* Au (110) [Fm-3m] contact to NaO (10-10) [P-62m], lattice match 2: ML-r2SCAN+rVV10 with HSE06 band edges (remark: this method failed a lab check) Schottky barrier to the conduction band 2.40 eV
* LaB6 (111) [Pm-3m] contact to GaTe (20-1) [C2/m]: ML-r2SCAN+rVV10 with HSE06 band edges (remark: this method failed a lab check) Schottky barrier to the conduction band 0.48 eV
* P4/nmm CuMnAs(110) on Fm-3m PbTe(110): ML-r2SCAN+rVV10 with HSE06 band edges (remark: this method failed a lab check) Schottky barrier to the conduction band -0.30 eV
* MgB2 (10-10) [P6/mmm] contact to Sb2Te2Se (0001) [R-3m]: ML-r2SCAN+rVV10 with HSE06 band edges (remark: this method failed a lab check) Schottky barrier to the conduction band -0.14 eV
* P4/mmm BaNb4O6(001) on R-3m KHoS2(10-14): ML-r2SCAN+rVV10 with HSE06 band edges (remark: this method failed a lab check; 4f levels left out) Schottky barrier to the conduction band 1.13 eV
* Ag (111) [Fm-3m] contact to Ba2PbO4 (001) [I4/mmm]: ML-r2SCAN+rVV10 with HSE06 band edges (remark: this method failed a lab check) Schottky barrier to the conduction band 0.15 eV
* LaGa2 (0001) [P6/mmm] contact to BaS (100) [Fm-3m]: ML-r2SCAN+rVV10 with HSE06 band edges (remark: this method failed a lab check) Schottky barrier to the conduction band 0.21 eV
* P42/mnm CrO2(101) on F-43m CdSe(110): ML-r2SCAN+rVV10 with HSE06 band edges (remark: this method failed a lab check) Schottky barrier to the conduction band 0.88 eV
* YP (100) [Fm-3m] contact to ZnS (110) [F-43m]: ML-r2SCAN+rVV10 with HSE06 band edges (remark: this method failed a lab check) Schottky barrier to the conduction band 1.57 eV
* TiSi2 (111) [Fddd] contact to Pr2O2Te (103) [I4/mmm]: ML-r2SCAN+rVV10 with HSE06 band edges (remark: this method failed a lab check; 4f levels left out) Schottky barrier to the conduction band 1.10 eV
* W2C (101) [Pbcn] contact to K2Te (111) [Fm-3m]: ML-r2SCAN+rVV10 with HSE06 band edges (remark: this method failed a lab check) Schottky barrier to the conduction band 0.13 eV
* Co2AlSi2 (0001) [P-3m1] contact to MnF2 (110) [P42/mnm]: ML-r2SCAN+rVV10 with HSE06 band edges (remark: this method failed a lab check) Schottky barrier to the conduction band 2.36 eV
* CoAl (110) [Pm-3m] contact to LaOF (100) [P4/nmm], lattice match 4: ML-r2SCAN+rVV10 with HSE06 band edges (remark: this method failed a lab check) Schottky barrier to the conduction band 3.30 eV
* YSi2 (001) [I41/amd] contact to Li3Sb (111) [Fm-3m]: ML-r2SCAN+rVV10 with HSE06 band edges (remark: this method failed a lab check) Schottky barrier to the conduction band 0.98 eV
* PtSi (011) [Pnma] contact to ZnAl2O4 (100) [Fd-3m]: ML-r2SCAN+rVV10 with HSE06 band edges (remark: this method failed a lab check) Schottky barrier to the conduction band 2.26 eV
* TaRu (101) [P4/mmm] contact to CdZnTe2 (100) [P-4m2] [zincblende (110)]: ML-r2SCAN+rVV10 with HSE06 band edges (remark: this method failed a lab check) Schottky barrier to the conduction band 0.31 eV
* Ag (111) [Fm-3m] contact to LaCuOSe (102) [P4/nmm]: ML-r2SCAN+rVV10 with HSE06 band edges (remark: this method failed a lab check) Schottky barrier to the conduction band 1.69 eV
* Ni2Si (001) [Pnma] contact to CdS (100) [F-43m]: ML-r2SCAN+rVV10 with HSE06 band edges (remark: this method failed a lab check) Schottky barrier to the conduction band 0.60 eV
* Au (111) [Fm-3m] contact to BiVO4 (110) [C2/c]: ML-r2SCAN+rVV10 with HSE06 band edges (remark: this method failed a lab check) Schottky barrier to the conduction band 1.15 eV
* ZrSi2 (010) [Cmcm] contact to AlN (0001)A [P63mc], lattice match 3: ML-r2SCAN+rVV10 with HSE06 band edges (remark: this method failed a lab check) Schottky barrier to the conduction band 2.55 eV
* Pm-3m NdB6(111) on C2/c Nb2O5(100): ML-r2SCAN+rVV10 with HSE06 band edges (remark: this method failed a lab check; 4f levels left out) Schottky barrier to the conduction band 0.26 eV
* Ni (100) [Fm-3m] contact to ZnO (10-10) [P63mc]: ML-r2SCAN+rVV10 with HSE06 band edges (remark: this method failed a lab check) Schottky barrier to the conduction band 0.26 eV
* Al (100) [Fm-3m] contact to SrTiO3 (100) [Pm-3m], lattice match 2: ML-r2SCAN+rVV10 with HSE06 band edges (remark: this method failed a lab check) Schottky barrier to the conduction band 0.20 eV
* I4/mmm Pt2Si(101) on R-3m SrNiF6(11-20): ML-r2SCAN+rVV10 with HSE06 band edges (remark: this method failed a lab check) Schottky barrier to the conduction band 0.56 eV
* Pnma Co2Si(101) on R-3m Ba3As2O8(0001): ML-r2SCAN+rVV10 with HSE06 band edges (remark: this method failed a lab check) Schottky barrier to the conduction band 2.17 eV
* Ta2AlC (0001) [P63/mmc] contact to BAs (110) [F-43m]: ML-r2SCAN+rVV10 with HSE06 band edges (remark: this method failed a lab check) Schottky barrier to the conduction band 1.12 eV
* LuIr2 (111) [Fd-3m] contact to SrF2 (111) [Fm-3m]: ML-r2SCAN+rVV10 with HSE06 band edges (remark: this method failed a lab check) Schottky barrier to the conduction band 2.11 eV
* Pd5B2 (100) [C2/c] contact to HoNiSb (110) [F-43m]: ML-r2SCAN+rVV10 with HSE06 band edges (remark: this method failed a lab check; 4f levels left out) Schottky barrier to the conduction band 0.25 eV
* TaSi2 (10-10) [P6422] contact to BeS (110) [F-43m]: ML-r2SCAN+rVV10 with HSE06 band edges (remark: this method failed a lab check) Schottky barrier to the conduction band 1.58 eV
* Zr2Si (101) [I4/mcm] contact to ZrMo2O8 (001) [C2/c], lattice match 2: ML-r2SCAN+rVV10 with HSE06 band edges (remark: this method failed a lab check) Schottky barrier to the conduction band 0.42 eV
* Li (100) [Im-3m] contact to SrCuAs (11-20) [P63/mmc], lattice match 3: ML-r2SCAN+rVV10 with HSE06 band edges (remark: this method failed a lab check) Schottky barrier to the conduction band 0.34 eV
* YZn (111) [Pm-3m] contact to In2O3 (110) [Ia-3]: ML-r2SCAN+rVV10 with HSE06 band edges (remark: this method failed a lab check) Schottky barrier to the conduction band -0.60 eV